Machine-learning estimates, not calculations

With surrogate r2SCAN, we obtain for Ga migration by the vacancy mechanism in Al (Fm-3m) (fcc, on Al's site, paired with a vacancy of Al) an energy barrier for diffusion (excluding formation) of 0.82 eV.

Calculations on mobile interstitial Ta in the 0 charge state in GaP (zinc-blende) with surrogate HSE06 yield a kinetic barrier to long-range diffusion of 1.59 eV.

With ML-HSE06, we obtain for P on the Hf sublattice as a nearest neighbour of a single Nb atom replacing Hf in monoclinic HfO2 (P21/c) a binding energy for Nb_Hf(-1) + P_Hf(-1) → Nb_Hf–P_Hf(-2) of 0.05 eV.

With estimated HSE06, we obtain for a complex of an As_O substitution and a Br_O substitution in rutile GeO2 (remark: shallow levels aren't counted) a +1/0 level, VBM-referenced of 2.05 eV.

With ML-HSE06, we obtain for Mg substituting for Si with the Sb_Si substitutional defect as its nearest neighbour in orthorhombic Si2N2O (remark: shallow levels aren't counted) a transition level above valence band (0/-1) of 1.5 eV.

Calculations on Al at a site normally held by Si immediately neighbouring one Ag atom in place of a host Si atom in diamond cubic Si (Fd-3m) with ML-estimated HSE06 yield a neutral complex dissociation energy of 1.37 eV.

Calculations on a single Cl interstitial as a nearest neighbour of B on the Sc sublattice in bixbyite Sc2O3 with ML-predicted HSE06 yield a reaction energy gain for B_Sc(0) + Cl_i(-1) → B_Sc–Cl_i(-1) of 1.55 eV.

Calculations on Ca on Al's site next to P on Al's site in wurtzite AlN with ML-estimated HSE06 (remark: shallow levels aren't counted) yield a -1/-3 thermodynamic level (from VBM) of 5.39 eV.

Calculations on the 1NN complex of Sr occupying one Ga site with the Cd-on-Ga substitution in wurtzite GaN (P63mc) with surrogate HSE06 (remark: shallow levels aren't counted) yield a transition level below conduction band (0/-1) of 2.58 eV.

Calculations on interstitial Cl next to interstitial O in c-In2O3 with ML-HSE06 yield a binding energy (positive if they attract) (Cl_i(+1) + O_i(+1) → Cl_i–O_i(+2)) of -0.16 eV.

With ML-estimated HSE06, we obtain for a nearest-neighbor pair of Si on the Ga site and Cd in place of one Ga atom in crystalline InGaZnO4, with Ga and Zn ordered in rows a binding energy (positive if they attract) (between neutral defects) of 2.93 eV.

With estimated r2SCAN, we obtain for Ca on Si moving with a neighbouring V_Si in TiSi2 (C54) a hopping barrier for long-range diffusion of 1.68 eV.

Calculations on Ba on the Al sublattice as a nearest neighbour of Ge at a site normally held by Al in α-Al2O3 with ML-HSE06 yield a binding energy when E_F lies at the valence band's top of -0.14 eV.

Calculations on the nearest-neighbour pair of Mg occupying one Hf site and Ge occupying one Zr site in Hf0.5Zr0.5O2 in hafnia's polar orthorhombic form, with Hf and Zr in alternate (001) planes with estimated HSE06 (remark: shallow levels aren't counted) yield a transition level above valence band (+1/0) of 0.85 eV.

With surrogate HSE06, we obtain for a vacancy left by a missing Sr atom next to the Be-on-Ti substitution in tetragonal SrTiO3 (I4/mcm) a pair binding energy (Be_Ti(0) + v_Sr(-2) → Be_Ti–v_Sr(-2)) of 0.44 eV.

Calculations on Sn interstitial [0] in β-Ga2O3 with surrogate r2SCAN yield a migration energy of 0.62 eV.

With surrogate HSE06, we obtain for boron at a carbon site next to germanium replacing a silicon atom in 3C-SiC (remark: shallow levels aren't counted) a +1/0 ionization level above the VBM of 0.16 eV.

With ML-HSE06, we obtain for the 1NN complex of a single H interstitial with Cl at an interstitial site in fluorite CaF2 (remark: shallow levels aren't counted) a transition level above valence band (0/-2) of 7.06 eV.

With ML-estimated r2SCAN, we obtain for Y migration by the vacancy mechanism in TiO2 (I41/amd) (anatase, on Ti's site, paired with a vacancy of Ti, charge -5) a migration enthalpy of 2.28 eV.

With surrogate HSE06, we obtain for C substituting for O immediately neighbouring Al occupying one La site in hexagonal La2O3 (P-3m1) (remark: shallow levels aren't counted) a transition level above valence band (-1/-2) of 3.65 eV.

Calculations on a complex of Mg occupying one B site and a single C atom replacing N at nearest-neighbour separation in cubic BN with surrogate HSE06 yield a binding energy associated with C_N(+1) + Mg_B(+1) → C_N–Mg_B(+2) of 1.57 eV.

Calculations on substitutional Si on the B site with Zn substituting for B as its nearest neighbour in zinc-blende BAs with ML-predicted HSE06 yield a binding energy (positive if they attract) (Fermi level at the valence band's top) of 0.19 eV.

With ML-predicted HSE06, we obtain for the As-on-O substitution and interstitial Li on neighbouring sites in alpha-quartz SiO2 (P3221) a charge-conserving binding energy for As_O(0) + Li_i(+1) → As_O–Li_i(+1) of 0.35 eV.

Calculations on Sn_Cd–V_Cd pair [-2] in CdTe (F-43m) (zinc-blende) with ML-estimated r2SCAN yield a rate-limiting migration barrier of 1.38 eV.